Calculated results with some random noise added

## monoclinic HfO2, N substituting for O immediately neighbouring substitutional Sr on the Hf site
approximate HSE06 results
pair binding energy for a Fermi level at the conduction band's bottom: -0.5 eV

## 4H-SiC, substitutional scandium on the silicon sublattice paired with a vacancy on the silicon site
approximate HSE06 results
remark: Sc_Si–v_Si(-3) can rearrange into a lower defect; Sc_Si–v_Si(-4) may not be converged; Sc_Si–v_Si can rearrange into a lower defect
ε(-3/-4) referenced to the valence band edge: 3.25 eV

## α-Al2O3, Ge_Al-Y_Al pair
approximate HSE06 results
binding energy (positive if they attract) (Ge_Al(+1) + Y_Al(0) → Ge_Al–Y_Al(+1)): 0.26 eV

## tetragonal ZrO2, Cl interstitial in charge state -1
approximate HSE06 results
remark: The r2SCAN search in the smaller supercell gave a path whose top lies 0.7 eV above this path's highest saddle in that same cell; With this defect the whole of the smaller supercell can distort from the tetragonal structure, and fall in r2SCAN by 1.8 eV; The lowest form's or the saddle's largest moves, in the smaller cell and then in HSE06, add up to over 0.8 Å, so HSE06's value is less sure
migration barrier (within the (0 0 1) plane): 0.68 eV